Learned estimates of DFT results.

We ran ML-r²SCAN on a-Si0.81Ti0.14La0.05O1.975 (remark: a learned potential made the glass) and found that its formation energy per atom (ΔEf) is -3.0 eV/atom. When a (101)-oriented Sb2NiO4 surface (space group P4/ncc) (from the bulk band edges) is calculated with ML-r²SCAN, the VBM depth below vacuum is 5.5 eV. We ran ML-r²SCAN on Mg2SrO3 (space group C2/c) and found that its B0 is 112 GPa. We ran ML-r²SCAN on a neutral K vacancy defect (Va_K) in KSrVO4 (space group Imma) (K-rich conditions) and found that its formation energy E_f is 5.1 eV. When amorphous S11Se89 is calculated with ML-r²SCAN+D3 (remark: a learned potential made the glass), the formation energy per atom (ΔEf) is 0.1 eV/atom. When a (101)-oriented Al4CON2 surface (space group I-42m) (from the bulk band edges) is calculated with ML-r²SCAN, the VBM depth below vacuum is 5.5 eV. We ran ML-r²SCAN on a learned potential's paths on Ga vacancy diffusion in Ga7CoN8 (space group Cm) (ion charge: 3, path: the easiest) and found that its barrier height for migration is 1.8 eV. We ran ML-r²SCAN, quasi-harmonic to first order on Ni2B2O5 (space group P-1) and found that its average linear CTE at 300 K (r2SCAN) is 8 10⁻⁶/K.